Approximate values from a learned model for known or invented materials:

1. monoclinic Rb2Al2Sb2O (space group C2/m): ML-r2SCAN+rVV10 density of states effective mass for electrons 0.61 mₑ
2. monoclinic Na3MgUZnSe6 (space group C2/m): ML-r²SCAN density of states effective mass for electrons 8.6 mₑ
3. Si12H14CoF2N2O8 (space group C2/m): ML-r2SCAN+rVV10 density of states effective mass for electrons 11.2 mₑ
4. cubic Sc3Bi5O12 (space group I-43m): ML-r²SCAN density of states effective mass for electrons 4.3 mₑ
5. triclinic TeLa2S4O16 (space group P-1): ML-r2SCAN+rVV10 density of states effective mass for electrons 11.0 mₑ
6. hexagonal La3MnFeO7 (space group P63): ML-r²SCAN density of states effective mass for electrons 14.8 mₑ
7. RaBeH4 (space group Ama2): ML-r²SCAN density of states effective mass for electrons 1.23 mₑ
8. Sr2GaO5 (space group P1): ML-r²SCAN density of states effective mass for electrons 6.9 mₑ